Estimated by a model fitted to DFT

{"compound": "α-Al2O3", "system": "nearest-neighbour configuration of Co at an interstitial site and C on the O sublattice", "method": "ML-HSE06", "remark": "shallow levels aren't counted", "transition level above valence band (0/-1) [eV]": 5.18}
{"compound": "monoclinic HfO2", "system": "N at an O site paired with a missing O atom", "method": "surrogate HSE06", "binding energy of the pair in charge state 0 [eV]": 0.44}